ordered In0.25Ga0.75N in Cm, point defect P_{i}
functional: an ML model of the study of a defect (r2SCAN, against HSE06's band edges)
remark: further charges may be stable
E_f(defect) at E_F = (E_V + E_C)/2 for the most favorable chemical potentials: 4.67 eV

ZnMgSi2N4 in I-4, point defect Bi_{N}, under the most favorable growth conditions for the defect
functional: ML-r2SCAN with HSE06 band edges
remark: further charges may be stable
defect formation energy at mid-gap: 6.32 eV

Ag3Cu3P2Se8 in P3, point defect Se_{i}, under the most favorable growth conditions for the defect
functional: ML-r2SCAN with HSE06 band edges
remark: further charges may be stable
defect formation energy at mid-gap: 1.42 eV

AlAg3B2Te6 in I-42d, point defect N_{Te}, under the most favorable growth conditions for the defect
functional: ML-r2SCAN+rVV10 with HSE06 band edges
remark: further charges may be stable
defect formation energy at mid-gap: 3.11 eV

lithium disilicate in P2_1, point defect N_{O}, under the most favorable growth conditions for the defect
functional: ML-r2SCAN with HSE06 band edges
remark: further charges may be stable
defect formation energy at mid-gap: 1.51 eV

AgCuCdSiTe4 in I-4, point defect H_{i}, under the most favorable growth conditions for the defect
functional: ML-r2SCAN+rVV10 with HSE06 band edges
remark: further charges may be stable
defect formation energy at mid-gap: 1.65 eV

scandium disilicate in P4_12_12, point defect Na_{i}
functional: an ML model of the study of a defect (r2SCAN, against HSE06's band edges, with one trapped carrier's self-interaction removed)
remark: further charges may be stable
E_f(defect) at E_F = (E_V + E_C)/2 for the most favorable chemical potentials: 1.83 eV

MgZnO2 in P-4m2, Mn on Mg's site, in the growth that favours it most
functional: ML-r2SCAN+rVV10 with HSE06 band edges
remark: further charges may be stable
defect formation energy at mid-gap: -0.25 eV

SrCN2 in R-3m, Li on Sr's site, in the growth that favours it most
functional: ML-r2SCAN with HSE06 band edges
remark: further charges may be stable
defect formation energy at mid-gap: 2.00 eV

Sr2Y2O5 in C2/m, point defect H_{i}
functional: an ML model of the study of a defect (r2SCAN, against HSE06's band edges)
remark: further charges may be stable
E_f(defect) at E_F = (E_V + E_C)/2 for the most favorable chemical potentials: 0.80 eV

HfZrSN2 in Pc, point defect F_{S}, under the most favorable growth conditions for the defect
functional: ML-r2SCAN with HSE06 band edges
remark: further charges may be stable
defect formation energy at mid-gap: 0.62 eV

Li2YScC2 in R3m, point defect v_{Li}, under the most favorable growth conditions for the defect
functional: ML-r2SCAN with HSE06 band edges
remark: further charges may be stable
defect formation energy at mid-gap: 0.55 eV

RbZn2(BO3)Cl2 in R32, point defect Be_{B}, under the most favorable growth conditions for the defect
functional: ML-r2SCAN with HSE06 band edges
remark: further charges may be stable
defect formation energy at mid-gap: 1.44 eV

Rb3Er2SbS6 in C2/m, point defect v_{S}, under the most favorable growth conditions for the defect
functional: ML-r2SCAN with HSE06 band edges
remark: further charges may be stable
defect formation energy at mid-gap: 2.34 eV

ThCl4 in I41/amd, Sb on Th's site, in the growth that favours it most
functional: ML-r2SCAN+rVV10 with HSE06 band edges
remark: further charges may be stable
defect formation energy at mid-gap: 0.94 eV

tin sesquioxide in R-3, point defect H_{i}
functional: an ML model of the study of a defect (r2SCAN+rVV10, against HSE06's band edges)
remark: further charges may be stable
E_f(defect) at E_F = (E_V + E_C)/2 for the most favorable chemical potentials: 1.55 eV

TlCeAgS3 in Cmcm, point defect v_{S}, under the most favorable growth conditions for the defect
functional: ML-r2SCAN+rVV10 with HSE06 band edges
remark: further charges may be stable
defect formation energy at mid-gap: 1.53 eV

Sr2BiScO6 in R-3, interstitial Pd
functional: an ML model of the study of a defect (r2SCAN, against HSE06's band edges)
remark: further charges may be stable
E_f(defect) at E_F = (E_V + E_C)/2 for the most favorable chemical potentials: 3.61 eV

Mg2BeHgTe4 in P-1, point defect v_{Te}, under the most favorable growth conditions for the defect
functional: ML-r2SCAN+rVV10 with HSE06 band edges
remark: further charges may be stable
defect formation energy at mid-gap: 1.97 eV

BaSr4CrO8 in P-1, interstitial H, in the growth that favours it most
functional: ML-r2SCAN with HSE06 band edges
remark: further charges may be stable
defect formation energy at mid-gap: -0.36 eV

cadmium telluride in F-43m, point defect v_{Te}, under the most favorable growth conditions for the defect
functional: ML-r2SCAN with HSE06 band edges
remark: further charges may be stable
defect formation energy at mid-gap: 1.64 eV

barium fluorochloride in P4/nmm, point defect F_{Cl}, under the most favorable growth conditions for the defect
functional: ML-r2SCAN with HSE06 band edges
remark: further charges may be stable
defect formation energy at mid-gap: 0.50 eV

Sr3Be2Ge4SbAs7 in I-42m, point defect v_{Ge}, under the most favorable growth conditions for the defect
functional: ML-r2SCAN+rVV10 with HSE06 band edges
remark: further charges may be stable
defect formation energy at mid-gap: 0.97 eV

Li3Ca2PaSe6 in P-1, point defect O_{Se}, under the most favorable growth conditions for the defect
functional: ML-r2SCAN with HSE06 band edges
remark: further charges may be stable
defect formation energy at mid-gap: 0.98 eV